formula	symmetry	case	functional	result
Ge₄Co₃Te₆	P6₃/mmc, No. 194	-	ML-r2SCAN meta-GGA	optical reflectivity R at 650 nm 55.4 %
GaIn2FeCl6	R3	-	ML-r2SCAN+rVV10	energy separation to the next valence band of the same spin 0.128 eV
Na₃In₂GaO₆	C2/m, No. 12	-	ML-r2SCAN meta-GGA	v_m 3.82 km/s
SrAl₂Si₃O₁₀	P2₁/m, No. 11	calculated at 300 K	ML-r2SCAN meta-GGA	coherence contribution to lattice thermal conductivity in percent 10.6